ML-r2SCAN+rVV10 predicts that Na(110) on LiNbO3(11−20) (lithium niobate structure) (remark: this method failed a lab check) has a work of separation of 0.82 J/m².
ML-r2SCAN+rVV10 predicts that K(110) deposited on corundum-structured Ga$_{2}$O$_{3}$(0001) (remark: this method failed a lab check) has a work of separation of 1.22 J/m².
ML-r2SCAN+rVV10 predicts that In(101) deposited on TiAl-terminated Ti$_{3}$AlN(111) (remark: this method failed a lab check) has a work of separation of 2.62 J/m².
ML-r2SCAN+rVV10 predicts that In(101) deposited on Pt$_{2}$Si(100) (remark: this method failed a lab check) has a work of separation of 2.18 J/m².
ML-r2SCAN+rVV10 predicts that CuAu(101) deposited on ZnF$_{2}$(100) (remark: this method failed a lab check) has a work of separation of 0.51 J/m².
ML-r2SCAN+rVV10 predicts that Ir(111) deposited on TaB(111) (remark: this method failed a lab check) has a work of separation of 5.37 J/m².
ML-r2SCAN+rVV10 predicts that Al(111) deposited on ZrN(110) (remark: this method failed a lab check) has a work of separation of 2.74 J/m².
ML-r2SCAN+rVV10 gives Co(0001) deposited on CaF$_{2}$(111) (remark: this method failed a lab check) a work of separation of 0.48 J/m².